Properties predicted by machine learning for possibly hypothetical materials.

Task: estimate the ML-r²SCAN+rVV10 with HSE06 band edges result for the YAlO₃(100)/Bi(0001) interface.
Answer: n-type barrier height 3.62 eV